O migration by the vacancy mechanism in Gd3Tl5O12 (Ia-3d) (charge: -2, path: the easiest) was studied in ML-r²SCAN on a learned potential's paths, where its migration energy equals 0.55 eV.

Ba4MgSeS4 (C2/m) was studied in ML-r²SCAN+rVV10 (remark: without LO-TO splitting), where its maximum zone-center phonon frequency (no LO-TO splitting) equals 297 cm-1.

Within ML-HSE06 hybrid DFT, Zn4C9 (R3c) is found to have an estimated VBM–CBM gap of 1.36 eV.

Within ML-HSE06 hybrid DFT, Pb4OF6 (P212121) is found to have an electronic contribution to the dielectric constant of 3.35.

crystalline titanium in contact with amorphous zirconia, interfacial oxygen 2 nm⁻² was studied in ML-r2SCAN meta-GGA (remark: a learned potential made the glass), where its rigid work of separation equals 4.97 J/m².

Within ML-r²SCAN+rVV10, K3ScS3 (C2/m) is found to have an E_f of -1.68 eV per atom.

Within ML-r²SCAN+rVV10, amorphous Al72Ba28 oxide (remark: a learned potential made the glass) is found to have a mass per unit volume of 3.83 g cm⁻³.

Within ML-r²SCAN+rVV10, C10H12CuN2O8Cl2 (P21/c) is found to have an electron effective mass of 14.0 m₀.

A zinc monovacancy in Mg2ZnN2 (P3m1) was studied in ML-HSE06 hybrid DFT (remark: further charges may be stable), where its (0/-1) level relative to the valence band maximum equals 0.56 eV.

Within ML-r²SCAN+U, V5W(PO4)6 (P1) is found to have an E_f of -2.47 eV per atom.

Sr2Pb5Cu2S8 (Cccm) (at T = 300 K) was studied in ML-r²SCAN+rVV10, where its isotopically pure κ_ph equals 0.83 W/m-K.

The (101) surface of InGa2Sb2N3 (Pnma) was studied in ML-r²SCAN+rVV10, where its E_surf equals 0.77 J/m².

amorphous Ti0.52Ta0.27Si0.13Zr0.08 was studied in ML-r2SCAN meta-GGA (remark: a learned potential made the glass), where its mass per unit volume equals 8.02 g cm⁻³.

Within ML-HSE06 hybrid DFT, the (010) surface of LiMg(SO4)F (P-1) (from the bulk band edges) is found to have an ionization energy of 9.14 eV.

The (101) surface of AuInSe2 (P42/m) was studied in ML-r2SCAN meta-GGA, where its ionization energy equals 6.12 eV.

Within ML-HSE06 + spin-orbit coupling, the interface of Cd0.8125Zn0.1875Se with Ga0.25Al0.75As, coherently strained to (001)-oriented ZnTe (remark: this method failed a lab check) is found to have a CBO (Al0.75Ga0.25As relative to Zn0.1875Cd0.8125Se) of 0.65 eV.

Within an ML model of a learned potential, amorphous Te0.47Ge0.36Se0.17 is found to have a density (d) of 5.05 g cm⁻³.

Within ML-r2SCAN meta-GGA, CuNb(PO4)2 (P21/m) (at T = 300 K) is found to have an isotopically pure κ_ph of 3.4 W/m-K.

Within ML-r2SCAN meta-GGA, the (111) surface of o-lithium borohydride is found to have an ionization energy of 7.80 eV.

the barium indate (100)/molybdenum diselenide (0001) interface was studied in ML-r²SCAN+rVV10 with HSE06 band edges, where its VBO (Ba2In2O5 relative to MoSe2) equals 0.22 eV.

Within ML-r²SCAN+rVV10, TiTaS4 (C2/m) is found to have an estimated VBM–CBM gap of 0.00 eV.

SnCl4 (P21/c) was studied in ML-r²SCAN+rVV10, where its m_h* equals 7.1 m₀.

Within ML-r²SCAN+rVV10, ZnCdHg4S6 (P-42m) is found to have an electron effective mass of 0.080 m₀.

Substitutional lithium on the calcium site in Ca2SiO4 (dicalcium silicate) (P21/c) was studied in ML-DD-RSH-CAM (remark: further charges may be stable), where its (+1/0) level relative to the valence band maximum equals 1.48 eV.

amorphous Ge0.45Se0.45S0.1 was studied in ML-r²SCAN+D3 (remark: a learned potential made the glass), where its formation energy per atom (ΔE_f) equals -0.16 eV per atom.

Within ML-r²SCAN+rVV10, amorphous titanium hafnium silicon oxide (Hf/(Ti+Hf+Si) = 0.13, Si/(Ti+Hf+Si) = 0.1) (remark: a learned potential made the glass) is found to have an elastic modulus (E) of 120 GPa.

The (110) surface of Na3Al3As2 (Cmcm) was studied in an ML model of the study of adsorption in HSE06 (starting from r²SCAN's structures), where its DFT-HSE06 adsorption energy of atomic sulfur equals -1.66 eV.

Within ML-r2SCAN meta-GGA, the (112) surface of LiCr2Ir (P4/mmm) is found to have a vacuum work function of 3.70 eV.

Within ML-r²SCAN+rVV10, the (100) surface of YbPd3 (Pmmn) is found to have a vacuum work function of 4.36 eV.

Within ML-r²SCAN, from the Fermi surface, Si21Bi2Os15Pd (P3m1) is found to have an average plasma frequency of 2.51 eV.

Cu3Au(111) on YF3(001) (β-YF3 structure) was studied in ML-r²SCAN+rVV10 (remark: this method failed a lab check), where its work of separation equals 0.59 J/m².

Within ML-r2SCAN meta-GGA, the aluminum antimonide (001)–LaCu2 interface is found to have a specific interface energy γ_i of -0.80 J/m².